Learned estimates of DFT results for materials that may not exist.

CuThN<sub>2</sub> (space group Pna2<sub>1</sub>, no. 33), N<sub>Th</sub>, in the growth limit that most favours this defect; ML-r2SCAN with HSE06 band edges (remark: further charges may be stable); midgap formation energy: 5.4 eV
Si (space group Fd-3m, no. 227), H<sub>i</sub>, in the growth limit that most favours this defect; ML-r2SCAN with HSE06 band edges (remark: further charges may be stable); midgap formation energy: 2.1 eV